Machine-learning estimates, not calculations

Calculations on Ti in interstitial configuration in charge state +2 in SiC (3C) with surrogate r2SCAN yield a diffusion barrier of 2.58 eV.